1. MgCuP2O7 (C2, #5): ML-PBEsol+U electronic permittivity 3.42
2. C4H4O5N (C2/c, #15): ML-r2SCAN meta-GGA electronic permittivity by r2SCAN 2.78
3. BaYAgS2Se (Cmcm): ML-HSE06 hybrid DFT electronic permittivity 5.78
4. Nd2TiVO6 (P2/c, #13): ML-r2SCAN meta-GGA electronic permittivity by r2SCAN 7.55
5. BFeO3 (P4mm, #99): ML-HSE06 hybrid DFT electronic permittivity 4.11
6. HAlO2 (P21, #4): ML-r2SCAN meta-GGA electronic permittivity 2.88
7. NaTbCdTe3 (P-1, #2): ML-HSE06 hybrid DFT electronic permittivity 6.76
8. indium digermanate (In2Ge2O7) (P21/c, #14): ML-r2SCAN meta-GGA electronic permittivity by r2SCAN 3.60
9. Mg3ZnSiN4 (P-1, #2): ML-r2SCAN meta-GGA electronic permittivity 4.74
10. Cd6Te3SO2 (Pbam, #55): ML-r2SCAN and r2SCAN+rVV10 electronic permittivity 7.88
11. Cs2AgSb (Cmcm, #63): ML-r2SCAN and r2SCAN+rVV10 electronic permittivity 6.37
12. W3TeO12 (R-3, #148): ML-r2SCAN+U electronic permittivity 5.82
13. Cd2AuAlS4 (Fmm2, #42): ML-HSE06 hybrid DFT electronic permittivity 5.31
14. La3O4Br (Cmcm, #63): ML-HSE06 hybrid DFT electronic permittivity 3.67
15. TmIn(PaO4)2 (I-4m2): ML-r2SCAN meta-GGA electronic permittivity 5.17
16. La2AlInO6 (P21/c, #14): ML-r2SCAN meta-GGA electronic permittivity 4.39
17. (CH3Cl)2(Cl2) (P-1, #2): ML-r2SCAN meta-GGA electronic permittivity by r2SCAN 2.72
18. AlGaAg2Sn2Te8 (P222): ML-HSE06 hybrid DFT electronic permittivity 9.4
19. Hf3Th3Al8O24 (P-1, #2): ML-r2SCAN and HSE06 electronic permittivity 3.75
20. Mg3PBr3 (Pm): ML-HSEsol electronic permittivity 3.73
21. AuZn2InTe4 (I-42m, #121): ML-HSEsol electronic permittivity 9.1
22. CaVPbO3F3 (P-4, #81): ML-r2SCAN and r2SCAN+rVV10 electronic permittivity 3.72
23. Rb2HfAs2S6 (R3, #146): ML-r2SCAN meta-GGA electronic permittivity 5.13
24. lithium aluminum nitride (Li3AlN2) (P42/mnm, #136): ML-r2SCAN meta-GGA electronic permittivity by r2SCAN 4.21
25. NASICON-type silver zirconium phosphate: ML-r2SCAN meta-GGA electronic permittivity 3.03
26. RbHSO4 (C2): ML-HSE06 hybrid DFT electronic permittivity 2.15
27. C8H6AgN3 (P21/c, #14): ML-r2SCAN meta-GGA electronic permittivity 3.33
28. Li2PdP2O7 (P-3, #147): ML-r2SCAN and HSE06 electronic permittivity 2.85
29. Ba2Mn(BO3)2 (C2/m, #12): ML-r2SCAN+U and HSE06 electronic permittivity 3.26
30. BaAcScZrO6 (P4/mmm, #123): ML-r2SCANh electronic permittivity 4.32
31. Ca2Pd3Br4Cl12 (R-3c): ML-r2SCAN and r2SCAN+rVV10 electronic permittivity 5.57
32. NbCuAgAuSe4 (P1, #1): ML-HSE06 hybrid DFT electronic permittivity 7.43